# Output of a DFT surrogate for possibly hypothetical materials (not first-principles results)

| crystal | space group | system | theory | remark | result |
|---|---|---|---|---|---|
| NiMgO₂ | Imma | - | ML-r²SCAN+U and HSE06 | - | electronic permittivity 3.83 |
| glassy Te₀.₃Ge₀.₂₅S₀.₂₅Si₀.₂ | - | - | an ML model of a learned potential | - | density 3.67 g/cm³ |
| WTi₂Si₂ | I4/mmm | - | ML-DFT (r2SCAN) | - | formation energy -0.56 eV per atom |
| magnesium selenide (100)/copper gallium sulfide (110) stack, fit 3 | - | - | ML-r²SCAN+rVV10 with HSE06 band edges | - | valence offset (film less substrate) -0.66 eV |
| RhFe₅In₄Mn₂Ba₂ | P3̄m1 | - | ML-DFT (r2SCAN) | - | plasma frequency 2.67 eV |
| MnV2Se4S2 | Cm | - | ML-DFT (r2SCAN) | - | bulk modulus 31.9 GPa |
| SrTi₀.₅Zr₀.₅O₃/NaSb₀.₅Ta₀.₅O₃ heterostructure, pseudomorphic on BiGa₀.₇₅In₀.₂₅O₃(001) | - | - | an ML model of a dielectric-dependent hybrid + SOC | this method failed a lab check | hole barrier from the first layer into the second 0.45 eV |
| Ga₂MnHf₆ | P6̄2m | - | ML-DFT (r2SCAN) | - | predicted band gap 0.00 eV |
| YAgHfS4 | Imma | (011) surface | ML-DFT (r2SCAN) | - | surface energy 0.65 J/m² |
| MoCaZnMnO₄ | Cmmm | - | ML-r²SCAN+U | - | bulk modulus 148 GPa |
| La2Mg3Cu4 | P-3m1 | - | ML-DFT (r2SCAN) | - | bulk modulus 57 GPa |
| Ga₃Li₃SiSe₈ | P4̄ | - | ML-r²SCAN+rVV10 | without LO-TO splitting | highest zone-center phonon 438 cm⁻¹ |
| I-43d Bi4Si3O12(110) on I4/mmm K2MgH4(001) | - | - | ML-r²SCAN+rVV10 with HSE06 band edges | - | valence offset (film less substrate) -1.36 eV |
| amorphous As36Te64 | - | - | an ML model of a learned potential | - | density 5.50 g/cm³ |
| Ni₄Ho₃YLaCa₃ | C2/m | - | ML-r²SCAN+rVV10 | - | bulk modulus 35.1 GPa |
| TaAl5CuB9 | Pm | - | ML-DFT (r2SCAN) | - | formation energy -0.16 eV per atom |
| SrGeP₂ | Pmc2₁ | - | ML-DFT (r2SCAN) | - | electronic permittivity by r2SCAN 9.7 |
| InSb on amorphous HfO2 | - | - | ML-DFT (r2SCAN) | a learned potential made the glass | unrelaxed work of separation 0.78 J/m² |
| glassy Bi₀.₅₆Al₀.₃₉Ta₀.₀₅Ox | - | - | ML-r²SCAN+rVV10 | a learned potential made the glass | density 6.98 g/cm³ |
| platinum(111) deposited on aluminum arsenide (110) | - | - | ML-r²SCAN+rVV10 | this method failed a lab check | work of separation 2.68 J/m² |
| glassy B₀.₄₇N₀.₃₆C₀.₁₇ (mass density 3.231 g cm⁻³) | - | - | ML-r²SCAN+rVV10 | a learned potential made the glass | Young's modulus 608 GPa |
| Al₃Sn₂GePd₆ | Pm3̄m | - | ML-DFT (r2SCAN) | - | plasma frequency 6.18 eV |
| BeSrSbF | P4/nmm | temperature: 300 | ML-DFT (r2SCAN) | - | mean lattice thermal conductivity with one isotope of each element at 300 K by the Boltzmann equation in r2SCAN 5.7 W/(m K) |
| glassy Mg₀.₅₁Si₀.₂₆Al₀.₁₇Zr₀.₀₆Ox | - | - | ML-r²SCAN+rVV10 | a learned potential made the glass | formation energy -3.07 eV/atom |